Surrogate-model predictions

According to ML-r2SCAN+rVV10, orthorhombic BaZnOS(110) with a hexagonal Sc2O2S(0001) overlayer has a work of separation of 1.1 J/m².
At the ML-r2SCAN+rVV10 level, tetragonal Cu2ZnGeS4(110) with a hexagonal Nb3Te4(10-10) overlayer (remark: this method failed a lab check: work of separation) shows a work of separation of 0.92 J/m².
At the ML-r2SCAN+rVV10 level, Pm-3m FeRh(110) on Ibam SiSe2(110) (remark: this method failed a lab check: work of separation) shows a work of separation of 0.61 J/m².
At the ML-r2SCAN+rVV10 level, cubic ZnGa2O4(111) with an orthorhombic BaAg2(011) overlayer (remark: this method failed a lab check: work of separation) shows a work of separation of 2.48 J/m².
According to ML-r2SCAN+rVV10, orthorhombic Bi2S3(100) with a cubic NaCl(100) overlayer has a work of separation of 0.23 J/m².
At the ML-r2SCAN+rVV10 level, Fm-3m Ag(111) on R-3m Cs2O(0001) (remark: this method failed a lab check: work of separation) shows a work of separation of 0.51 J/m².
At the ML-r2SCAN+rVV10 level, Pm-3m TiTc(110) on P6/mmm NbAu2(10-10) shows a work of separation of 4.72 J/m².
At the ML-r2SCAN+rVV10 level, rhombohedral CaCN2(01-12) with a η′-Cu6Sn5(001) overlayer (remark: this method failed a lab check: work of separation) shows a work of separation of 0.82 J/m².